amorphous Fe62B16Ta13Ni9 by ML-r2SCAN (remark: a learned potential made the glass; the modulus is about 15% above a fully relaxed glass's) → Young's modulus 165 GPa
KPdZrF7 (space group Pnna), at 300 K by ML-r2SCAN → κ_lat without phonon-isotope scattering 0.9 W/mK
AlGaSb₂ (110) with a NiGa overlayer by ML-r2SCAN → energy per unit interface area 0.8 J/m2
V(110) on ZnO(11−20) (wurtzite structure) by ML-r²SCAN+rVV10 (remark: this method failed a lab check) → work of separation (WoS) 3.0 J/m2
crystalline Mo3VN4 on amorphous HfO2 with 7 O/nm² between them by ML-r2SCAN (remark: a learned potential made the glass) → unrelaxed interfacial separation energy per unit area 3.5 J/m2
BeRh2S4 (space group P4122) by ML-r2SCAN → electron effective mass 0.8 m0
Al5 In1 Y6 (space group Immm), neutral In vacancy (VIn), In-rich by ML-r2SCAN → E_form 1.4 eV
BaTiO₃/SrSn₀.₂₅Ti₀.₇₅O₃ heterojunction, pseudomorphic on NaNbO₃(001) by an ML model of a dielectric-dependent hybrid + spin-orbit coupling (remark: this method failed a lab check) → valence band lineup (first layer measured from the second layer) 0.4 eV
In3AlSb4 (space group P-43m), Mg on Al's site by ML-HSE06 (remark: further charges may be stable) → (0/-) defect level above the top of the valence band 0.0 eV
Ca2 Mg1 O3 (space group Immm), temperature: 300 by ML-r2SCAN → isotope-pure κph at room temperature, averaged over directions (BTE, r2SCAN) 9 W/mK
Ba1 O12 Ta6 (space group Imm2) by ML-r2SCAN → shear modulus of elasticity 109 GPa
S2 Se2 Sn3(001) surface (space group C2/m) by an ML model of the study of adsorption in HSE06 (starting from r²SCAN's structures) → ΔE_H* (HSE06) 0.7 eV